Estimates, from a fitted model

Chapter 3 focuses on SrCu₂As₁.₉Sb₀.₁, with an ML-estimated shear modulus of 27 GPa.
Chapter 3 focuses on Co₉PtV₃, with an ML-estimated shear modulus of 110 GPa.